Machine-learning estimates for known or invented materials.

ML-r2SCAN gives VWB₂ [Pmc2₁, no. 26] a plasma frequency of 5.30 eV. ML-r2SCAN gives Sc₃SiP [P4̄m2, no. 115] a plasma frequency of 2.36 eV. ML-r2SCAN predicts that Li₂Hf₆CoCN₂ [P3m1, no. 156] has a plasma frequency of 2.31 eV. ML-r2SCAN gives SrAlTl₂Fe₃Pd₂ [Pnc2, no. 30] a plasma frequency of 2.91 eV. ML-r2SCAN gives La₂Ni₆Sn₉Pd [P4/nmm, no. 129] a plasma frequency of 4.00 eV. ML-r2SCAN predicts that La₂ZrSc₂Si [Cmcm, no. 63] has a plasma frequency of 2.15 eV. ML-r2SCAN predicts that Ba₅Sr₉Ca₆Ga₃Si₂ [C2/m, no. 12] has a plasma frequency of 1.22 eV. ML-r2SCAN gives Y₂Zr₇Sn₂Ru [F4̄3m, no. 216] a plasma frequency of 1.89 eV. ML-r2SCAN, from the Fermi surface predicts that NiRhAl [Imma, no. 74] has a mean plasma frequency of 4.12 eV. ML-r2SCAN gives TcNiSi₂ [P4/mmm, no. 123] a plasma frequency of 5.10 eV. ML-r2SCAN predicts that Sc₅CoPd₂ [Pbam, no. 55] has a plasma frequency of 2.11 eV. ML-r2SCAN gives hafnium monosilicide (HfSi) [Pnma, no. 62] a plasma frequency of 2.91 eV. ML-r2SCAN gives MnPd12Au5 [C2/m] a plasma frequency of 4.42 eV. ML-r2SCAN predicts that Ca₅Mg₅Al₆Ga₆P₂ [Cmmm, no. 65] has a plasma frequency of 3.12 eV. ML-r2SCAN gives V3Te [Pm-3n] a plasma frequency of 3.66 eV. ML-r2SCAN gives MgNi₆In₈ [R3̄, no. 148] a plasma frequency of 4.64 eV. ML-r2SCAN, from the Fermi surface gives Na₃BaCa₃ [P6̄m2, no. 187] a mean plasma frequency of 2.38 eV. ML-r2SCAN gives Sc₂Mg₃Ni₂Ga [Cm, no. 8] a plasma frequency of 3.49 eV. ML-r2SCAN predicts that Y₂Ru₂In [P4/mbm, no. 127] has a plasma frequency of 2.98 eV. ML-r2SCAN gives La₄In₅Ni₂Rh₆ [Immm, no. 71] a plasma frequency of 2.68 eV. ML-r2SCAN predicts that Y₃Rh₈In [R3m, no. 160] has a plasma frequency of 3.46 eV. ML-r2SCAN gives Sr₄IrSn [C2/c, no. 15] a plasma frequency of 1.88 eV. ML-r2SCAN predicts that SrGa₂Sn₃ [Cmcm, no. 63] has a plasma frequency of 4.40 eV. ML-r2SCAN+U gives Na4FePtO6 [C2] a plasma frequency of 0.77 eV. ML-r2SCAN predicts that MgFeAu4Al2 [R-3m] has a plasma frequency of 5.50 eV. ML-r2SCAN predicts that Zr₃Zn₁₂In₂Ag [R3̄m, no. 166] has a plasma frequency of 3.32 eV. ML-r2SCAN predicts that Ti₂₀Sn₄Ir₃Pd₂ [P2₁/m, no. 11] has a plasma frequency of 1.57 eV. ML-r2SCAN gives TiVGa [Imma, no. 74] a plasma frequency of 2.64 eV. ML-r2SCAN predicts that Gd4Rh2PdCu [Pmmm] has a plasma frequency of 4.25 eV. ML-r2SCAN predicts that SrPdCuGe2 [I-4m2] has a plasma frequency of 5.41 eV. ML-r2SCAN gives La₂Hf₄Zr₅Sc₅N₁₆ [P31m, no. 157] a plasma frequency of 3.94 eV. ML-r2SCAN gives YbSc₂Ti₃Co₃Po₃ [P4mm, no. 99] a plasma frequency of 1.69 eV.